Surrogate-model predictions

{"formula": "Pnma La2TiO5(001) on F-43m LiZnP(110)", "xc": "ML-predicted r2SCAN+rVV10", "work of separation per unit area [J/m2]": 1.4}